Machine-learning estimates for possibly hypothetical materials

Crystal; Space group; Case; Method; Remark; Result
LaAgAl2Si; I4mm; -; ML-r²SCAN; -; estimated band gap Eg 0.0 eV
Cu; Fm-3m; dilute Pd solute; ML-r²SCAN; -; heat of solution with respect to the pure elemental solute -0.3 eV
thallium cadmium chloride (Tl2CdCl4); Pbam; -; ML-r²SCAN+rVV10; -; ΔHf -1.3 eV per atom
Ga2Ir2Co2CrHf; P-4m2; -; ML-r²SCAN; -; ΔHf -0.5 eV per atom
GaMo3N5; P-6m2; -; ML-HSE; -; estimated band gap Eg 0.0 eV
ML PtTe2 on a NbC (100) electrode; -; -; ML-r²SCAN+rVV10; -; energy per unit area to separate the interface into unrelaxed slabs 0.9 J m-2
amorphous Hf98La2 oxynitride with 50% N; -; -; ML-r²SCAN+rVV10; a learned potential made the glass; mass per unit volume 10.1 g cm⁻³
CsKRbTlTe10; P-1; (010) surface; ML-r²SCAN+rVV10; -; surface energy 0.2 J m-2